Estimates, from a fitted model

For each compound: ML-estimated lattice constant a [ångströms]; ML-estimated highest zone-center phonon frequency [cm⁻¹]
Na0.94Ti0.2Ni0.8O2 (R-3m): 4.261 620
W6Mn6C (Fd-3m): 9.49 540
Hg3Ce4O12P3 (Pm-3n): 7.10 970
CdHg(OCN)4 (I-4): 11.07 2200
Ir2Li (Fd-3m): 6.64 330
Sm0.96Sc0.04 (R-3m): 4.304 140
Mo3Ir0.5Nb0.5 (Pm-3n): 5.036 300
Mn4.6SiB2Mo0.4 (I4/mcm): 5.998 630
Ni4OF6 (P42/nmc): 5.753 600
Ti5.061Al0.3696Fe0.0924Ge2.477 (P63/mcm): 7.93 400
CeIn2 (I4/mmm): 4.762 150
Ge3B4S6O6 (R-3): 8.27 1300
B10Gd3Ni29Si4 (P4/nmm): 10.64 630
MgCr1.8Rh0.2O4 (Fd-3m): 8.48 680
La2Mn0.2Ba0.8CoO6 (R-3c): 6.54 680
Ba0.61Mn0.36Sr0.09Fe1.94O4 (Fd-3m): 6.85 810
Rb0.93Mo3Se2.92S0.08 (P63/m): 10.11 340
Mn2K3Br9 (P63/mmc): 7.80 230
Al12HfYb3 (Pm-3m): 4.890 330
Sb3Te2Se (P-3m1): 4.267 180
WCa3Fe2O9 (Pm-3m): 4.664 800
Cu0.91Zn0.09Cr2S4 (Fd-3m): 10.12 390
Li2NiSn (Fm-3m): 6.31 410
CoPr3Sb5 (P63/mcm): 8.14 190